Task: estimate the ML-r2SCAN+rVV10 result for LiCrBr4 (P2/m).
Answer: heat of formation -1.26 eV per atom